Output of a DFT surrogate for known or invented materials (not calculations):

Compound  Space group  Theory  Interband ε2 (0.75 eV)
NbNi  #63  ML-r²SCAN  54
Pr2Ag3Si5  #72  ML-r²SCAN  42.5
SrBaAg4In2  #166  ML-r²SCAN  28.8
Sc7In5Sb3S7  #65  ML-r2SCAN+rVV10  17.0
MnZrRh4Sn2  #123  ML-r²SCAN  21.6
La6Al6Zn7Rh2  C2/m  ML-r²SCAN  49.2
YZrZn4  #47  ML-r²SCAN  31.0
Zr16P32Ru9Rh3  #212  ML-r²SCAN  33.4
Sc3Ga11  #71  ML-r²SCAN  78
Zn6Ni5Au12  C2/m  ML-r²SCAN  52
Ba3Pt2Ga4  #12  ML-r2SCAN+rVV10  37.3
Zn2Ag3Au4  #12  ML-r²SCAN  44.8
NiMg4AlAs  P4/mmm  ML-r²SCAN  19.7
La3Ni2H4  C2/m  ML-r²SCAN  31.6
Sr2Hf3Zr10Sc  #186  ML-r²SCAN  58
Zn2Rh5Si4  #69  ML-r²SCAN  30.3
IrS5  #63  ML-r2SCAN+rVV10  10.2
Ta3PbC2S2  #194  ML-r²SCAN  33.0
BaNi6Zn12  #166  ML-r²SCAN  60
Tm2Ru4Ge3P  #99  ML-r²SCAN  26.1
Sr4Zr  I4/m  ML-r²SCAN  37.3
YBi7  #225  ML-r²SCAN  90
Sc3AsP2  #164  ML-r²SCAN  2.25
YIn2CuAg  #107  ML-r²SCAN  29.3